Surrogate-model predictions

We ran estimated r²SCAN+rVV10 on R-3m Ti5Al2C3(0001) on Pm-3m FeCo(110) and found that its work of separation is 4.92 J/m². We ran estimated r²SCAN+rVV10 on P6_3/mcm Hf5Si3(10-10) on Fm-3m Ir(110) and found that its work of separation is 6.16 J/m². We ran estimated r²SCAN+rVV10 on Im-3m Ta(111) on P6_3/mmc Mg(10-10) and found that its work of separation is 2.56 J/m². When P-3m1 ZrTe2(0001) on Amm2 BaTiO3(010) is calculated with estimated r²SCAN+rVV10 (remark: this method failed a lab check: work of separation), the work of separation is 0.31 J/m². We ran estimated r²SCAN+rVV10 on R-3m PtCoO2(0001) on P2_1/m HfSe3(10-1) (remark: this method failed a lab check: work of separation) and found that its work of separation is 3.01 J/m². We ran estimated r²SCAN+rVV10 on Pb(001)/ReB2(10−10) (remark: this method has passed no lab check, and failed one on pairs that react) and found that its work of separation is 2.09 J/m². We ran estimated r²SCAN+rVV10 on Fd-3m YRh2(110) on P4_2/mnm IrO2(110) and found that its work of separation is 3.71 J/m². We ran estimated r²SCAN+rVV10 on I4/mmm Ca4Sb2O(001) on P6_3/mmc BaNiO3(11-20) and found that its work of separation is 1.27 J/m². We ran estimated r²SCAN+rVV10 on Pm-3m NbRh3(100) on Pm-3m HoTl(111) and found that its work of separation is 3.75 J/m². We ran estimated r²SCAN+rVV10 on Pm-3m Pd3Sn(100) on P6_3/mmc VP(10-10) and found that its work of separation is 3.25 J/m². We ran estimated r²SCAN+rVV10 on P6_3/mcm Hf5Ge3(10-11) on Fm-3m Au(110) and found that its work of separation is 3.74 J/m². We ran estimated r²SCAN+rVV10 on Pm-3m NbRh3(111) on C2/m TaTe2(20-1) and found that its work of separation is 1.84 J/m².